{"compound": "ScTa5Mo6", "space_group": "Immm", "system": "(411) surface", "method": "ML-RPBE", "adsorption energy of N by RPBE [eV]": -2.16}